We study Fe3O, whose ML-estimated average volume per atom is 11.8 Å³/atom.
We study V5Ge3Pt (P63/mcm), whose ML-estimated average volume per atom is 14.1 Å³/atom.
We study Br6STl2, whose ML-estimated average volume per atom is 31 Å³/atom.
We study KSm3F10, whose ML-estimated average volume per atom is 14.4 Å³/atom.